tetragonal ordered Na0.5Cs0.5FeBr4 [P43] by ML-r2SCAN+U+rVV10 shifted to the HSE06 gap → refractive index at long wavelengths 1.9
tetragonal Sr2FeScO5 [I-42m] by ML-r2SCAN+U shifted to the HSE06 gap → refractive index at long wavelengths 1.9
triclinic C13H16N2O4 [P-1] by ML-r2SCAN+rVV10 shifted to the HSE06 gap → refractive index at long wavelengths 1.7
rhombohedral BiCuP2Se6 [R-3] by ML-r2SCAN+rVV10 shifted to the HSE06 gap → refractive index at long wavelengths 3.0
monoclinic NaNp2Sc3As6O21 [C2/c] by ML-r2SCAN shifted to the HSE06 gap → refractive index at long wavelengths 1.8
monoclinic Na3Ca2SbS6 [C2/m] by ML-r2SCAN shifted to the HSE06 gap → refractive index at long wavelengths 2.3
rhombohedral Cu3TaTe3S [R3m] by ML-r2SCAN+rVV10 shifted to the HSE06 gap → refractive index at long wavelengths 2.9
triclinic Cs3AgZn2Br8 [P1] by ML-r2SCAN+rVV10 shifted to the HSE06 gap → refractive index at long wavelengths 1.8
HgTeI [C2/m] by ML-r2SCAN+rVV10 shifted to the HSE06 gap → refractive index at long wavelengths 2.9
monoclinic NaTl3Si4Se4S4 [Pc] by ML-r2SCAN shifted to the HSE06 gap → refractive index at long wavelengths 2.5
Sr8Ca8SiSn7 [P1] by ML-r2SCAN shifted to the HSE06 gap → refractive index at long wavelengths 3.6
monoclinic MgBe2H6 [P21/c] by ML-r2SCAN shifted to the HSE06 gap → refractive index at long wavelengths 1.7
hexagonal FrCaBiF6 [P-6] by ML-r2SCAN shifted to the HSE06 gap → refractive index at long wavelengths 1.6
orthorhombic Ba5Nb4GeO17 [Pbca] by ML-r2SCAN shifted to the HSE06 gap → refractive index at long wavelengths 2.1
monoclinic strontium magnesium molybdate [C2/m] by ML-r2SCAN shifted to the HSE06 gap → refractive index at long wavelengths 2.1
tetragonal Lu3Si4P3Se6O14 [P4/nbm] by ML-r2SCAN shifted to the HSE06 gap → refractive index at long wavelengths 2.0
rhombohedral barium pentafluoroaluminate [R-3m] by ML-r2SCAN shifted to the HSE06 gap → refractive index at long wavelengths 1.48
cubic Rb2UTa2SnGeO12 [Fm-3m] by ML-r2SCAN shifted to the HSE06 gap + SOC → refractive index at long wavelengths 2.1
monoclinic BiSeO4Cl [C2/m] by ML-r2SCAN shifted to the HSE06 gap → refractive index at long wavelengths 2.0
V5W3O20 [P-1] by ML-r2SCAN shifted to the HSE06 gap → refractive index at long wavelengths 2.3
monoclinic KNaSi10O21 [P2/c] by ML-r2SCAN+rVV10 shifted to the HSE06 gap → refractive index at long wavelengths 1.53
tetragonal GaSnNbO6 [P42nm] by ML-r2SCAN shifted to the HSE06 gap → refractive index at long wavelengths 2.1
monoclinic CsRh5S8 [C2/m] by ML-r2SCAN shifted to the HSE06 gap → refractive index at long wavelengths 3.6
monoclinic CdAl4O7 [C2/c] by ML-r2SCAN shifted to the HSE06 gap → refractive index at long wavelengths 1.7